# ML estimates for known or invented materials (not calculations)

[ML-r2SCAN+U] Bi5Y3O12 (space group P6_3/mmc, no. 194): E_form = -2.3 eV atom⁻¹
[ML-r2SCAN+rVV10 with HSE06 band edges] P42/mnm SnO2(110) on R-3m RbLuSe2(0001): valence band offset of SnO2 with respect to RbLuSe2 = -3.1 eV
[ML-r2SCAN+rVV10] Ti (10-10) on a BaSe3 (001) substrate (remark: this method failed a lab check): W_sep = 4.1 J m-2
[ML-r2SCAN+rVV10] YPSe3 (space group P2_1/m, no. 11), at a temperature of 300 K: isotopically pure lattice thermal conductivity = 2.8 W/(m·K)
[ML-r2SCAN and r2SCAN+rVV10] CsInAl4S8 (space group Cm): low-frequency dielectric constant = 10
[ML-r2SCAN] FeMgTaB amorphous alloy (atomic ratio Fe:Mg:Ta:B = 40:29:8:23) (remark: a learned potential made the glass): mass density = 5.8 g/cm^3
[ML-r2SCAN] Y6O5F8 (space group C222, no. 21): m_h* = 2.6 m₀
[ML-HSE06] Al4GeAs2Se (space group I-4), (100) surface, from the bulk band edges: ionisation energy = 5.7 eV
[ML-r2SCAN+rVV10] C (space group P63/mmc), dilute V solute: enthalpy of solution from the pure element = 4.5 eV
[ML-r2SCAN+rVV10] ordered Hg0.5Cd0.25Zn0.25S (space group I-42m, no. 121): isotropic average of the lattice thermal conductivity tensor at room temperature without isotopic disorder (phonon Boltzmann equation, r2SCAN meta-GGA) = 1.0 W/(m·K)
[ML-r2SCAN] Ru8S7 (space group P4_332, no. 212), neutral Vac_S defect, at the S-rich extreme: formation energy = 3.3 eV
[ML-r2SCAN] a-SiO2/(Nd,Lu)O_x/a-HfO2 (Nd:Lu = 75:25 in the interlayer) (remark: a learned potential made the glass; this method failed a lab check; the HfO2 is largely crystalline): threshold voltage shift = -0.50 V
[ML-r2SCAN+rVV10 with HSE06 band edges] Fm-3m Ag(111) on Fddd Sc2Se3(001) (remark: this method failed a lab check): electron injection barrier = 0.3 eV
[ML-r2SCAN with HSE06 band edges] ZrAs on ZnO (0001) (remark: this method failed a lab check): electron injection barrier = -0.7 eV
[ML-GW (G0W0@r2SCAN)] calcium orthosilicate (space group Pnma, no. 62): predicted energy gap = 7.2 eV
[ML-HSE06] NbAlSr4O8 (space group P2_1/c, no. 14), W_Nb defect (remark: further charges may be stable): (+1/0) level relative to the valence band maximum = 3.6 eV